compound; symmetry; system; functional; remark; result
PbTi0.25Ge0.75O3/La0.5Bi0.5Sc0.5In0.5O3 heterojunction on a (001) NaNbO3 substrate; -; -; an ML model of a dielectric-dependent hybrid with spin–orbit coupling; this method failed a lab check; electron barrier from the first layer into the second 1.2 eV
Mg3MnTe4; P-4m2; Va_Te; ML-DD-RSH-CAM; further charges may be stable; transition level above valence band (+1/0) 1.8 eV